## Bi6ZnO7(PO4)2 (space group C2), hydrogen at an interstitial site (H_i), in the growth limit that most favours this defect
ML-r2SCAN with HSE06 band edges results
remark: further charges may be stable
formation energy with the Fermi level at midgap: 0.21 eV

## Sr3ZnTa2O9 (space group P-3m1), zinc on the strontium site (Zn_Sr), in the growth limit that most favours this defect
ML-r2SCAN with HSE06 band edges results
remark: further charges may be stable
formation energy with the Fermi level at midgap: 1.85 eV